Learned estimates of DFT results:

When La2Fe2SiC in Immm is calculated with ML-r2SCAN meta-GGA, the Poisson's ratio (μ) is 0.308.
When Ra3SrGa3GeI3O21 in P1 is calculated with ML-r2SCAN meta-GGA, the hole density-of-states effective mass is 9.8 mₑ.
We ran ML-r2SCAN meta-GGA on Mg4GaPtSi2 in P-6m2 and found that its transverse acoustic velocity is 3.35 km/s.
When Sr2FeAl3O8 in P21 is calculated with ML-r2SCAN+U and HSE06, the max. energy harvesting FoM is 3.69 GPa.
We ran ML-r2SCAN+rVV10 shifted to the HSE06 gap on Cs10K2BaSc2Br20 in Pc and found that its threshold energy for direct absorption of 1 per micrometer is 5.03 eV.
When Sc6Mn5Rh in Cmmm is calculated with ML-r2SCAN meta-GGA, the ρλ product along the least favorable axis is 21.2 ×10⁻¹⁶ Ω m².
We ran ML-r2SCAN meta-GGA on V_Pt^0 in Ce2Pt in Pnma (Pt-rich regime) and found that its formation energy of the unrelaxed defect is 3.71 eV.
We ran ML-r2SCAN meta-GGA on RuSi2O6 in P-31m and found that its magnetic moment is 0.000 μ_B/atom.
We ran ML-r2SCAN meta-GGA on Sr5Sb4 in C2/m and found that its ω_p,min is 0.30 eV.
We ran ML-r2SCAN meta-GGA on SmNiSb in F-43m and found that its IR intensity summed over all modes is 324 km/mol.
We ran ML-r2SCAN+rVV10 on Pm-3m ErMg(100) on Pnma YScO3(001) and found that its interface dipole is 0.83 eV.
We ran ML-r2SCAN meta-GGA on NaPuTaO6 in Imma and found that its electron effective mass along c is 5.4 mₑ.